Surrogate-model predictions

Crystal & Space group & Case & Method & Remark & Result \\
\hline
zinc-blende GaAs & - & nearest-neighbour pair of Mg on the Ga sublattice and interstitial N & ML-predicted HSE06 & - & binding energy (positive if they attract) (Mg_Ga(-1) + N_i(-1) → Mg_Ga–N_i(-2)) -0.06 eV \\
corundum (Al2O3) & - & Be on Al's site next to Be on Al's site & surrogate HSE06 & shallow levels aren't counted & transition level for +1/0 relative to the VBM 1 eV \\
monoclinic HfO2 & - & Fe_Hf-Ti_Hf complex & estimated HSE06 & shallow levels aren't counted & +2/+1 level relative to the VBM 0.22 eV \\
Si-I & - & Te_Si-K_i pair & ML-estimated HSE06 & - & binding energy (positive if they attract) (Fermi level at the conduction band's bottom) 0.41 eV \\
wurtzite GaN & - & Be on Ga's site next to interstitial H & surrogate HSE06 & - & complex binding energy, Be_Ga(-1) + H_i(+1) → Be_Ga–H_i(0) 1.64 eV \\
orthorhombic Si2N2O & - & Sr on Si's site next to interstitial Cl & surrogate HSE06 & - & binding energy (positive if they attract) (Sr_Si(-2) + Cl_i(0) → Sr_Si–Cl_i(-2)) 1.13 eV \\
LaAlO3 & R-3c & interstitial Cr diffusion, rhombohedral, charge 0 & ML-predicted r2SCAN & - & energy barrier for diffusion (excluding formation) 1.46 eV \\
α-quartz SiO2 & P3221 & Li on the Si site next to an extra, interstitial C atom & ML-HSE06 & shallow levels aren't counted & +1/0 level relative to the VBM 2.99 eV \\
β-Ga2O3 & - & single Cr interstitial and one F atom in an interstitial position side by side & ML-HSE06 & - & binding energy evaluated at mid-gap 1.19 eV \\
beta-Si3N4 & P63/m & complex of substitutional beryllium on the silicon sublattice and an O_i interstitial & ML-HSE06 & shallow levels aren't counted & E_C − ε(-1/-2) 3.81 eV \\
monoclinic ZrO2 & - & N_O-P_Zr pair & estimated HSE06 & - & charge-conserving binding energy for N_O(-1) + P_Zr(-1) → N_O–P_Zr(-2) 0.22 eV \\
4H-SiC & P63mc & complex of a B_Si substitution and a Sb atom occupying a C site & surrogate HSE06 & shallow levels aren't counted & ε(+2/+1) above the valence band maximum 0.13 eV \\
diamond (C) & - & nearest-neighbor pair of an extra, interstitial Li atom and a Si atom occupying a C site & estimated HSE06 & shallow levels aren't counted & E(+1/0) − E_VBM 4.32 eV \\
zinc-blende GaSb & - & 1NN complex of Se occupying one Sb site with Mo on the Ga sublattice & ML-predicted HSE06 & - & binding energy evaluated at the valence band's top 0 eV \\
WSe2 & P63/mmc & +2 state of mobile interstitial Be, bulk 2H & ML-predicted HSE06 & - & rate-limiting migration barrier 0.84 eV \\
ordered crystalline InGaZnO$_{4}$ & - & interstitial vanadium diffusion, singly positive & surrogate DFT (r2SCAN) & - & migration barrier 0.87 eV \\
c-In2O3 & - & Al on the In sublattice and the Mn_In substitutional defect on neighbouring sites & surrogate HSE06 & shallow levels aren't counted & transition level above valence band (+1/0) 1.53 eV \\
La2O3 & - & substitutional Br on the O sublattice diffusing with a O vacancy in the +1 charge state, hexagonal & ML-predicted r2SCAN & - & migration barrier 2.7 eV \\
germanium & - & Sn occupying one Ge site in the first coordination shell of the Be_i defect & ML-predicted HSE06 & - & binding energy (positive if they attract) (Sn_Ge(0) + Be_i(+2) → Sn_Ge–Be_i(+2)) 0.04 eV \\
bulk 2H-WS2 & - & iodine substituting for sulfur next to rhenium replacing a tungsten atom & ML-HSE06 & shallow levels aren't counted & ε(+2/+1) referenced to the valence band edge 0.41 eV \\
wurtzite AlN & - & As on N's site next to C on Al's site & surrogate HSE06 & shallow levels aren't counted & position of the +4/+3 level above the VBM 0.25 eV \\
CuAu-I ordered InGaAs2 & P-4m2 & Sc on Ga's site next to Te on As's site, an ordered alloy & ML-predicted HSE06 & - & complex binding energy with E_F at the conduction band's bottom 0.07 eV \\
cubic BN & - & Si_B-C_i complex & ML-predicted HSE06 & - & Fermi-level-dependent binding energy at the conduction band's bottom 2.74 eV \\
HfZrO4 & Pc & lithium in place of one hafnium atom next to an extra, interstitial cobalt atom, an ordered alloy & surrogate HSE06 & shallow levels aren't counted & (-2/-3) level measured from the valence band maximum 4.77 eV \\